Wherever a method is named below, the value is a machine-learned estimate of what it would give, not a calculation or measurement. Some random noise has been added.

The ML-estimated HSE binding energy for neutral defects (energy released on pairing) for interstitial Ru next to interstitial Sc in rutile SnO2 (P42/mnm) is -0.6 eV.
As for a complex of an interstitial silver atom and vanadium substituting for cadmium in cubic CdTe, the association energy (neutral pair from neutral constituents, positive means attraction) with ML-estimated HSE comes out at about 0.6 eV.
Property: binding energy (positive if they attract) (between neutral defects); system: a complex of an interstitial Pt atom and an interstitial Sc atom in rhombohedral lanthanum aluminate; ML-estimated HSE value: about 1.3 eV.
For the binding energy (positive if they attract) (between neutral defects) for the (Na_Hf + P_O) complex in hafnon (hafnium silicate), the ML-estimated HSE value is 5.41 eV.
Within ML-estimated HSE, the Eb for neutral pair from neutral constituents (energy cost of separating the pair) for interstitial Sc next to interstitial Zr in cubic BAs (F-43m) comes to 1.6 eV.
For a vacancy of Ce next to Cu on Ce's site in fluorite CeO2, ML-estimated HSE gives the association energy (positive means attraction) for neutral defects as 0.35 eV.
